BaHSI₂ [#38] by ML-r²SCAN+rVV10 => volume 34 Å³/atom
CsIn [#14] by ML-r²SCAN+rVV10 => volume 47 Å³/atom
C₁₀H₁₄Br₂MnF₂O₂ [#2] by ML-r²SCAN+rVV10 => volume 11 Å³/atom
Cu₂InP [#162] by ML-r2SCAN meta-GGA => volume 17 Å³/atom
Sr₂Au₄O₃ [#119] by ML-HSEsol => volume 18 Å³/atom
IrZn₇Ni₈As₈ [#6] by ML-r2SCAN meta-GGA => volume 15 Å³/atom
Y₃Pd₄Zn₇ [#12] by ML-r2SCAN meta-GGA => volume 18 Å³/atom
MgScNbAl₂ [#127] by ML-r2SCAN meta-GGA => volume 19 Å³/atom
AgBiMn₂₃As₇S₃₂ [#35] by ML-r²SCANh => volume 20 Å³/atom
TlTaO₄ [#13] by ML-r²SCAN+D4 => volume 13 Å³/atom
Li5Al11Sb6SiSe12 [P1] by ML-r²SCAN+rVV10 => volume 25 Å³/atom
K₃Mn(NO₃)F₆ [#1] by ML-r2SCAN meta-GGA => volume 15 Å³/atom